{"compound": "Sr2Cu2ZnO2S2", "space_group": "I4/mmm", "system": "neutral Cu vacancy, Cu-rich", "method": "ML-DFT-r2SCAN", "E_f [eV]": -0.10}
{"compound": "Mo31PO48", "space_group": "R3", "method": "ML-r2SCAN+U", "remark": "without LO-TO splitting", "highest-frequency Γ mode without LO–TO splitting [cm^-1]": 703}
{"compound": "B₂C₂Mg", "space_group": "Cmce", "system": "vanadium-on-magnesium substitution", "method": "ML-r2SCAN with HSE06 band edges", "remark": "further charges may be stable", "donor level (+1/0) above E_v [eV]": 0.36}
{"compound": "monolayer SnS supported on TiTe₂", "method": "ML-r2SCAN+rVV10", "work of separation without relaxation [J/m2]": 0.33}
{"compound": "F₆RhYb", "space_group": "Fm-3m", "method": "ML-DFT-HSE06", "estimated electronic band gap [eV]": 3.67}
{"compound": "LuReO5", "space_group": "P-43m", "method": "ML-DFT-PBEsol", "formation energy [eV per atom]": -2.29}
{"compound": "In", "space_group": "I4/mmm", "system": "dilute Sc solute", "method": "ML-DFT-r2SCAN", "impurity solution energy relative to its pure element [eV]": -0.90}
{"compound": "LiSrP3O9", "space_group": "P-1", "method": "ML-DFT-r2SCAN", "effective hole mass [m0]": 10.8}
{"compound": "(001) CSbSc₃ surface", "space_group": "Cmcm", "method": "ML-DFT-r2SCAN", "WF [eV]": 3.13}
{"compound": "FNaO₄PV", "space_group": "C2/c", "method": "ML-r2SCAN+U", "effective hole mass [m0]": 5.1}
{"compound": "Na(110)/La₂SiO₅(−101)", "method": "ML-r2SCAN+rVV10", "remark": "this method failed a lab check", "ideal work of separation (W_sep) [J/m2]": 0.54}
{"compound": "CaGaAs", "space_group": "P4/nmm", "system": "(100) surface", "method": "ML-DFT-r2SCAN", "surface energy σ [J/m2]": 0.56}
{"compound": "(111) Hf₅Ir₈Sn₅ surface", "space_group": "C2/m", "method": "an ML model of the study of adsorption in HSE06+D4 (starting from r2SCAN's structures)", "ΔE_N* (HSE06+D4) [eV]": -1.09}
{"compound": "(101) Ga₂MgP₄Si surface", "space_group": "I-42m", "method": "ML-DFT-r2SCAN", "surface energy σ [J/m2]": 1.06}
{"compound": "Cu₂I₃", "space_group": "C2/m", "method": "ML-G0W0 with spin-orbit coupling", "estimated electronic band gap [eV]": 1.26}
{"compound": "Mo₆₅Zr₃B₃₂ metallic glass", "method": "ML-DFT-r2SCAN", "remark": "a learned potential made the glass; the modulus is about 15% above a fully relaxed glass's", "Young's modulus (Y) [GPa]": 239}
{"compound": "film of Gd₂BiO₂(101) on δ-NbN(100)", "method": "ML-r2SCAN+rVV10", "remark": "this method failed a lab check", "separation work [J/m2]": 1.23}
{"compound": "Nd₈O₂₀PbPt₄Sr₃", "space_group": "P4/mbm", "system": "for T = 300 K", "method": "ML-DFT-r2SCAN", "isotopically pure lattice thermal conductivity [W/m·K]": 1.80}
{"compound": "Ta9C2N4", "space_group": "C2/m", "method": "ML-DFT-r2SCAN", "bulk resistivity at room temperature [μΩ cm]": 42.6}
{"compound": "(10-1) ordered Sr₃Sb₀.₅AsP₀.₅ surface", "space_group": "P2₁/c", "method": "ML-DFT-r2SCAN", "r²SCAN adsorption energy of NH₃ [eV]": -0.85}
{"compound": "Cu₅H₂K₇", "space_group": "Immm", "method": "ML-DFT-r2SCAN", "effective hole mass [m0]": 2.57}
{"compound": "In(101)/quartz-structured GeO₂(0001)", "method": "ML-r2SCAN+rVV10 with HSE06 band edges", "Φ_Bn [eV]": 0.19}
{"compound": "N₂Ti₄Zn", "space_group": "Cmcm", "method": "ML-DFT-r2SCAN", "bulk resistivity at room temperature [μΩ cm]": 31.8}
{"compound": "a-Mg₂₀Te₂₃S₅₇", "method": "ML-r2SCAN with HSE06's shift", "remark": "a learned potential made the glass; this method failed a lab check", "estimated Tauc gap energy E_T [eV]": 1.35}